| compound | symmetry | case | functional | result |
|---|---|---|---|---|
| tellurium trioxide (TeO3) | No. 11 | - | ML-r2SCAN with spin–orbit coupling | spin splitting ΔCB 0.0 meV |
| RbBa4Ga3Ag3Sn | Pmn21 | - | ML-r²SCAN | product of bulk resistivity and mean free path (ρ0λ) along the optimal axis 32.1 ×10⁻¹⁶ Ω m² |
| BaSb2O6(10-12) (P-31m)/Sr2Ta2O7(010) (Cmcm) heterostructure | - | - | ML-r2SCAN+rVV10 with HSE06 band edges | electron barrier from Sr2Ta2O7 into BaSb2O6 0.13 eV |
| Co1 K6 O8 Pb2 | No. 2 | neutral lead vacancy, Pb-rich | ML-r²SCAN | defect formation energy (no ionic relaxation) 7.8 eV |